Surrogate-model predictions

compound, symmetry, system, method, result
2H-WSe2, P63/mmc, nearest-neighbour pair of one O atom in place of a host Se atom and Al on the W sublattice, ML-HSE06, binding energy (positive if they attract) (Al_W(-3) + O_Se(0) → Al_W–O_Se(-3)) 0.32 eV
zinc-blende ZnSe, -, nearest-neighbour configuration of the Hf-on-Zn substitution and one H atom in an interstitial position, ML-estimated HSE06, binding energy (positive if they attract) (Hf_Zn(+2) + H_i(-1) → Hf_Zn–H_i(+1)) 1.46 eV